Machine-learning estimates, not calculations

1. zinc-blende InP, Si atom occupying an In site beside substitutional La on the In sublattice: ML-HSE06 binding energy (positive if they attract) (between neutral defects) 0.15 eV
2. 2H-WS2, one Ca atom in place of a host W atom in the first coordination shell of an interstitial S atom: surrogate HSE06 complex binding energy for total charge -1 0.78 eV